At the ML-DFT (r2SCAN) level, HfNbMoSc [P1] shows a formation energy per atom of 0.00 eV atom⁻¹.
According to ML-r2SCAN+rVV10, Ti$_{7}$H$_{7}$I$_{2}$CuLiO [P$\bar{1}$, No. 2] has a formation energy per atom of -0.72 eV atom⁻¹.
According to ML-r2SCAN+rVV10, GeSiSe4 [P-42m] has a formation energy per atom of -0.33 eV atom⁻¹.
At the ML-DFT (r2SCAN) level, IrYCaGe$_{2}$ [C2/m, No. 12] shows a formation energy per atom of -0.88 eV atom⁻¹.
At the ML-DFT (r2SCAN) level, Ba3Si23 [Pm-3n] shows a formation energy per atom of -0.09 eV atom⁻¹.
At the ML-hybrid DFT (HSE06) level, Au$_{2}$NiTl [R$\bar{3}$m, No. 166] shows a formation energy per atom of 0.04 eV atom⁻¹.
At the ML-r2SCAN+rVV10 level, InAg$_{2}$GeS$_{4}$ [P2$_{1}$/m, No. 11] shows a formation energy per atom of -0.36 eV atom⁻¹.
At the ML-r2SCAN+rVV10 level, Bi$_{3}$O$_{2}$As$_{2}$ [R$\bar{3}$m, No. 166] shows a formation energy per atom of -0.52 eV atom⁻¹.
According to ML-DFT (PBEsol), Ca2CoZnC [P4/mmm] has a formation energy per atom of -0.15 eV atom⁻¹.
At the ML-DFT (r2SCAN) level, CrScN$_{3}$ [Cc, No. 9] shows a formation energy per atom of -0.87 eV atom⁻¹.
At the ML-r2SCAN+U+rVV10 level, AlCo$_{2}$Na$_{3}$O$_{6}$ [C2/m, No. 12] shows a formation energy per atom of -2.00 eV atom⁻¹.
According to ML-DFT (r2SCAN), Au$_{3}$Cs$_{2}$Se$_{4}$ [Fmmm, No. 69] has a formation energy per atom of -0.64 eV atom⁻¹.